ML estimates for materials that may not exist (not calculations):

Task: estimate the ML-DFT-HSE06 result for Hf2AlFeN4 (space group P-1).
Answer: predicted band gap Eg 0.58 eV

Task: estimate the ML-DFT-HSE06 result for Pb5Ti6SnO18 (space group P-1).
Answer: predicted band gap Eg 2.47 eV